Within ML-r2SCAN+rVV10, an Ir(110) contact to 1L HfS$_2$ is found to have a work of separation without relaxation of 2.07 J m⁻².

Within ML-r2SCAN+rVV10, a CuZn(110) contact to 1L antimonene is found to have a work of separation without relaxation of 0.89 J m⁻².

Within ML-r2SCAN+rVV10, monolayer PtTe2 on TiSe2 is found to have a work of separation without relaxation of 0.30 J m⁻².

an AuIn$_2$(111) contact to 1L ZrNCl was studied in ML-r2SCAN+rVV10, where its work of separation without relaxation equals 0.29 J m⁻².

monolayer WSSe (S side down) on Pd(100) was studied in ML-r2SCAN+rVV10, where its work of separation without relaxation equals 1.50 J m⁻².

a RhTe$_2$ contact to 1L PtTe$_2$ was studied in ML-r2SCAN+rVV10, where its work of separation without relaxation equals 0.53 J m⁻².

Within ML-r2SCAN+rVV10, a Ti(10$\bar{1}$0) contact to 1L antimonene is found to have a work of separation without relaxation of 5.03 J m⁻².

an Os(10$\bar{1}$0) contact to 1L PdSe$_2$ was studied in ML-r2SCAN+rVV10, where its work of separation without relaxation equals 4.60 J m⁻².

Within ML-r2SCAN+rVV10, a ZrN(100) contact to 1L PtTe$_2$ is found to have a work of separation without relaxation of 1.38 J m⁻².

a ZrC(100) contact to 1L MoS$_2$ was studied in ML-r2SCAN+rVV10, where its work of separation without relaxation equals 0.58 J m⁻².

monolayer WSe2 on HfSiS was studied in ML-r2SCAN+rVV10, where its work of separation without relaxation equals 0.30 J m⁻².

a CoSi$_2$(110) contact to 1L WSi$_2$N$_4$ was studied in ML-r2SCAN+rVV10, where its work of separation without relaxation equals 0.35 J m⁻².

Within ML-r2SCAN+rVV10, a TiTe$_2$ contact to 1L MoSSe (S side down) is found to have a work of separation without relaxation of 0.28 J m⁻².

Within ML-r2SCAN+rVV10, a Cd(10$\bar{1}$0) contact to 1L BiOBr is found to have a work of separation without relaxation of 0.28 J m⁻².

Within ML-r2SCAN+rVV10, a TaC(100) contact to 1L MoS$_2$ is found to have a work of separation without relaxation of 0.79 J m⁻².

Within ML-r2SCAN+rVV10, a TiC(100) contact to 1L GaS is found to have a work of separation without relaxation of 0.42 J m⁻².